Estimates, from a fitted model

compound | ML-estimated specific resistance [μΩ cm]
Er$_{3}$Pt: 185
Al3Cu7: 7.8
LaOs$_{2}$P$_{2}$: 116
CsFe2Ge2: 295
SSb$_{3}$: 99
GePTa: 103
NbC$_{0.8194}$N$_{0.1446}$: 51
Ta2AgPb: 62
DyAsAu: 134
Mn$_{2}$Si$_{2}$Ti: 159
Ce$_{3}$N$_{4}$Sn$_{13}$: 79
DyAs0.94P0.06: 69
CeCo2O2: 143
CeIn$_{4}$Ru: 42.2
DyGeO (No. 62): 120
Ge$_{2}$TbW$_{2}$: 121
Ge$_{2}$PrZr$_{2}$: 75
Ag$_{12}$Ba$_{2}$CePt$_{2}$: 39.2
CoCr$_{2}$: 55
CErIr$_{2}$Os$_{2}$: 133
TmRh2In: 12.7
Ge$_{2}$SiZr$_{3}$: 52
Ge$_{3}$Rh$_{5}$: 117
Ga$_{2}$InMn$_{2}$: 124